Estimated by a model fitted to DFT

1. HfSiO4 (I41/amd), single H interstitial and Fe on the Hf sublattice on neighbouring sites: estimated HSE06 stabilization energy of the pair in Fe_Hf(-1) + H_i(+1) → Fe_Hf–H_i(0) 0.91 eV
2. Cu2O, Zr atom at an interstitial site in charge state 0, cuprite: estimated r2SCAN kinetic barrier to long-range diffusion 0.57 eV
3. silicon, vacancy-assisted C on Si sites (with V_Si) with charge -2: ML-HSE06 long-range migration barrier 2.51 eV
4. La2O3 (P-3m1), arsenic migration by the vacancy mechanism, hexagonal, on La's site, paired with a vacancy of La, charge -1: ML-estimated r2SCAN migration enthalpy 2.33 eV
5. Si2N2O (Cmc21), interstitial chromium diffusion, orthorhombic, charge 0: ML-HSE06 migration enthalpy 0.38 eV
6. α-Al2O3, Li atom occupying an Al site next to a Se atom occupying an O site: surrogate HSE06 (remark: shallow levels aren't counted) charge transition level (+2/0) below the conduction band minimum 6.25 eV
7. wurtzite AlN, Hf on Al's site next to interstitial Al: ML-HSE06 (remark: shallow levels aren't counted) energy of the +1/0 transition above the valence band top 4.43 eV
8. zinc-blende CdTe, Si on the Te site beside a P_Te substitution: ML-HSE06 (remark: shallow levels aren't counted) E(-1/-3) − E_VBM 1.06 eV
9. diamond (C), complex of Zn on the C site and a Zn_C substitution: estimated HSE06 binding energy (positive if they attract) (Zn_C(-1) + Zn_C(0) → Zn_C–Zn_C(-1)) 4.57 eV
10. 4H-SiC (P63mc), F substituting for C and substitutional O on the C site side by side: estimated HSE06 (remark: shallow levels aren't counted) ε(0/-1) above the valence band maximum 2.87 eV
11. β-Ga2O3, complex of Mn substituting for Ga and a Li atom at an interstitial site: ML-HSE06 association energy for Mn_Ga(+2) + Li_i(+1) → Mn_Ga–Li_i(+3) -0.67 eV
12. BN (F-43m), La migration by the vacancy mechanism, zinc-blende, on B's site, paired with a vacancy of B, charge -3: ML-estimated r2SCAN migration barrier 4.03 eV